Formula	Symmetry	System	Functional	Remark	Result
HfMn2Al6Ni2Pt2W3	P1	-	ML-r²SCAN	-	elastic shear modulus 95 GPa
InAs/AlSb0.75As0.25 heterostructure, strained to InAs (110)	-	-	ML-HSE06+SOC	this method failed a lab check	valence band lineup (first layer measured from the second layer) -0.12 eV
Ta3NbBMo2O3	Amm2	-	ML-r²SCAN	-	r2SCAN plasma frequency 3.59 eV
Sc3Cu3Sb4	Cc	-	ML-r²SCAN	-	predicted VBM–CBM gap 0.08 eV
LaAs3O9	C2221	-	ML-r²SCAN	-	effective mass of electrons 0.58 m_0
CuZn (110)/ζ-Fe2N-type V2C (110) stack	-	-	ML-r2SCAN+rVV10	this method failed a lab check	work of interfacial separation per unit area 3.39 J m-2
a-Si0.75Al0.13Y0.12Ox	-	-	ML-r²SCAN	a learned potential made the glass	per-atom formation energy -3.03 eV atom⁻¹
Sr2YSnN3	P-1	Sn hopping between interstitial positions, ion charge: 2, path: the easiest	ML-r2SCAN on a learned potential's paths	-	diffusion energy barrier 0.64 eV
P4/mmm SrNb4O6(001) on P63/mmc Mg(0001)	-	-	ML-r2SCAN+rVV10	this method failed a lab check	interface separation energy 0.99 J m-2
Rb2Cu(CO3)2	Fdd2	-	ML-r²SCAN	-	effective mass of electrons 11.6 m_0
Be3TeSe2	Cmc21	temperature: 300	ML-r2SCAN+rVV10	-	r2SCAN-BTE orientationally averaged lattice thermal conductivity at room temperature in the isotopically pure limit 54 W/(m K)
erbium antimonide	Fm-3m	-	ML-r2SCAN+rVV10	-	bare plasma frequency ωpl 2.48 eV
In0.6875Ga0.3125As0.5Sb0.5/Al0.8125In0.1875Sb heterostructure, strained to In0.375Ga0.625As (001)	-	-	ML-HSE06+SOC	this method failed a lab check	valence band lineup (first layer measured from the second layer) 0.03 eV
TlErP2Se6	P21	-	ML-HSE	4f levels left out	predicted VBM–CBM gap 2.22 eV
NbPt2 on Si(001)	-	-	ML-r2SCAN with HSE06 band edges	this method failed a lab check	Schottky barrier height for electrons 0.64 eV
Y3Mg6Ta2NbO18	C2/m	-	ML-r²SCAN	without LO-TO splitting	maximum zone-center phonon frequency (no LO-TO splitting) 824 1/cm